Estimates, from a fitted model

# ML-estimated shear modulus [GPa]; ML-estimated volume per atom [Å³]
CeCu2Sn0.4Ge1.6, 49.4 18.25
CdSi4O9, 59 12.07
NbTiCl, 40.8 18.60
Be3As1.5P0.5, 60 13.87
Fe1.86Co2.14, 87 11.63
SnOs3, 105 15.37
Zn2Ge, 36.2 17.98
TaSbV, 59 17.98